ML-DFT-r2SCAN gives Tc3Ni on amorphous HfO2 (remark: a learned potential made the glass; this method failed a lab check) a metal gate effective work function of 4.17 eV.

ML-DFT-r2SCAN predicts that InW on amorphous Al2O3 (remark: a learned potential made the glass; this method failed a lab check) has a metal gate effective work function of 4.12 eV.

ML-DFT-r2SCAN predicts that a-Al2O3 with a CrIr metal gate, interfacial oxygen 2 nm⁻² (remark: a learned potential made the glass; this method failed a lab check) has a metal gate effective work function of 4.78 eV.

ML-DFT-r2SCAN predicts that a-HfO2 with a crystalline HfNbN2 metal gate, interfacial oxygen 4.5 nm⁻² (remark: a learned potential made the glass; this method failed a lab check) has a metal gate effective work function of 4.42 eV.

ML-DFT-r2SCAN gives a-ZrO2 with a largely disordered Al3Pt metal gate, interfacial oxygen 7 nm⁻² (remark: a learned potential made the glass; this method failed a lab check) a metal gate effective work function of 3.52 eV.

ML-DFT-r2SCAN predicts that a-HfSiO4 with a crystalline AlTi metal gate (remark: a learned potential made the glass; this method failed a lab check) has a metal gate effective work function of 4.02 eV.

ML-DFT-r2SCAN gives a-ZrO2 with a crystalline WZrC2 metal gate, interfacial oxygen 7 nm⁻² (remark: a learned potential made the glass; this method failed a lab check) a metal gate effective work function of 3.91 eV.

ML-DFT-r2SCAN gives a-Al2O3 with a Sc3Be metal gate (remark: a learned potential made the glass; this method failed a lab check) a metal gate effective work function of 3.46 eV.